However they are worded, all statements below give machine-learned estimates of the named method's results, not calculations or measurements. Some random noise has been added.

Result for Bi(0001) on CuAl2-structured Ta2Si(101) with 11.4 nitrogen atoms per square nanometre where the two meet (remark: not checked against measurements), ML-r2SCAN level, relaxed work of separation (impurity left on the energetically preferred surface): 0.02 J/m2.
Our ML-r2SCAN+rVV10 estimate of the relaxed interfacial work of separation for the Co(0001)/ZrO2(001) (baddeleyite type) interface with an amount of hydrogen equivalent to 0.20 ML (remark: this method failed a lab check: a work of adhesion's change between two substrates) is 1.4 J/m2.
Estimated work of separation (relaxed, with the impurity staying on whichever surface gives the lower energy) for Pb(111) bonded to berlinite-structured AlPO4(10-12) with oxygen at an areal density of 11.1 nm^-2 in between (remark: not checked against measurements) (ML-r2SCAN): 0.13 J/m2.
ML-r2SCAN+rVV10 relaxed separation energy per unit area for the interface between Al3Sc(111) and SiC(11-20) (4H type) containing manganese at 0.44 monolayer coverage (remark: this method failed its lab check): about 3.6 J/m2.
If ML-r2SCAN+rVV10 is used for Pb(001) bonded to anti-rutile-structured Ti2N(111) with 6.2 atoms of fluorine per square nanometre in between (remark: this method has passed no lab check, and failed one on pairs that react), the resulting work of separation (relaxed separated slabs minus the joined interface, per unit area, with the impurity on its preferred side) is 0.6 J/m2.
The work of separation that ML-r2SCAN assigns to the Rh(111)/cubic perovskite-structured KTaO3(110) boundary decorated with an amount of nitrogen equivalent to 0.55 ML (remark: not checked against measurements) is 0.18 J/m2.
The ML-r2SCAN+rVV10 result for the relaxed work of separation (impurity left on the energetically preferred surface) of Pd(001) deposited over phosphorus at 10.3 atoms per nm² on HfO2(111) (baddeleyite type) (remark: this method failed a lab check: a work of adhesion's change between two substrates) is about 0.62 J/m2.
The film-substrate work of separation (including relaxation, with the impurity remaining on the surface where it is more stable) that ML-r2SCAN assigns to the In(101)/CrB-structured VB(111) interface after the addition of 4.6e14 titanium atoms per square centimetre (remark: not checked against measurements) is 2.4 J/m2.
Based on ML-r2SCAN, the work of adhesion (energy per area to part the interface into relaxed surfaces, leaving the impurity where the energy is lower) for an overlayer of Ta(110) on HfO2(-111) (baddeleyite type) with 9.2 magnesium atoms per square nanometre at the buried interface (remark: not checked against measurements) is estimated at about 1.0 J/m2.
